Ge₃Ir₂S₃ [R3̄], O substituting for S, under the most favorable growth conditions for the defect
functional: ML-r2SCAN with HSE06 band edges
remark: further charges may be stable
formation energy with the Fermi level at midgap: 1.40 eV

batisite (BaNa₂O₁₄Si₄Ti₂) [Ima2], N substituting for O
functional: an ML model of the study of a defect (r2SCAN, against HSE06's band edges)
remark: further charges may be stable
defect formation enthalpy at mid-gap E_F under the growth conditions most favourable to the defect: 2.05 eV

O₃SZn₂ [P3m1], O-on-S antisite, under the most favorable growth conditions for the defect
functional: ML-r2SCAN+rVV10 with HSE06 band edges
remark: further charges may be stable
formation energy with the Fermi level at midgap: 1.67 eV

Cu₂S [P4₃2₁2], N substituting for S, under the most favorable growth conditions for the defect
functional: ML-r2SCAN with HSE06 band edges
remark: further charges may be stable
formation energy with the Fermi level at midgap: 2.86 eV

CdSb₂Si [I4̄2d], H in an interstitial position, under the most favorable growth conditions for the defect
functional: ML-r2SCAN+rVV10 with HSE06 band edges
remark: further charges may be stable
formation energy with the Fermi level at midgap: 1.54 eV

Bi2S3 [Pnma], O on S's site, in the growth that favours it most
functional: ML-r2SCAN+rVV10 with HSE06 band edges
remark: further charges may be stable
formation energy with the Fermi level at midgap: 0.59 eV

Gd₂O₄Sr [Cmcm], H in an interstitial position, under the most favorable growth conditions for the defect
functional: ML-r2SCAN with HSE06 band edges
remark: further charges may be stable
formation energy with the Fermi level at midgap: 0.23 eV

BiO₉P₃ [P2₁/m], H in an interstitial position, under the most favorable growth conditions for the defect
functional: ML-r2SCAN with HSE06 band edges
remark: further charges may be stable
formation energy with the Fermi level at midgap: 0.96 eV

S₃Ti [P2₁/m], Li in an interstitial position
functional: an ML model of the study of a defect (r2SCAN+rVV10, against HSE06's band edges)
remark: further charges may be stable
defect formation enthalpy at mid-gap E_F under the growth conditions most favourable to the defect: 0.71 eV

MoRuS₄ [P6̄m2], N substituting for S, under the most favorable growth conditions for the defect
functional: ML-r2SCAN+rVV10 with HSE06 band edges
remark: further charges may be stable
formation energy with the Fermi level at midgap: 1.85 eV

Cu2Al2TeS3 [C2], interstitial N
functional: an ML model of the study of a defect (r2SCAN+rVV10, against HSE06's band edges)
remark: further charges may be stable
defect formation enthalpy at mid-gap E_F under the growth conditions most favourable to the defect: 3.17 eV

Ti2SnO6 [P-31m], Co on Sn's site
functional: an ML model of the study of a defect (r2SCAN, against HSE06's band edges)
remark: further charges may be stable
defect formation enthalpy at mid-gap E_F under the growth conditions most favourable to the defect: 1.52 eV